# A fitted model's guesses for materials that may not exist

Calculations on Ir3Os7 in C2/m with ML-r2SCAN meta-GGA yield a log moment slope with log volume of 6.31.
With ML-r2SCAN meta-GGA, we obtain for Cu2MnZr4AsF22 in P-1 a log moment slope with log volume of 0.00.
Calculations on IrCeGe3 in I4mm with ML-r2SCAN meta-GGA yield a log moment slope with log volume of 0.85.
Calculations on CrO5As in P2_1/c with ML-r2SCAN+U+rVV10 yield a log moment slope with log volume of 0.24.
With ML-r2SCAN+U, we obtain for Ti4CrLaCo4O15 in Cmmm a log moment slope with log volume of 0.17.
With ML-r2SCAN meta-GGA, we obtain for MnNaAsSe3 in P4_322 a log moment slope with log volume of 0.16.
With ML-r2SCAN+U, we obtain for CoCuRaF6 in Pm a log moment slope with log volume of 0.04.
With ML-r2SCAN meta-GGA, we obtain for IrZnVTa in Pmmm a log moment slope with log volume of 2.80.
Calculations on YMn2O5 in Pbam with ML-r2SCAN+U yield a log moment slope with log volume of 0.28.
Calculations on V3Mg2O8 in P6_3mc with ML-r2SCAN+U yield a log moment slope with log volume of 0.35.
With ML-r2SCAN meta-GGA, we obtain for V5Al in Cmmm a log moment slope with log volume of 5.17.
Calculations on Ni5Ga in Cmmm with ML-r2SCAN meta-GGA yield a log moment slope with log volume of 1.43.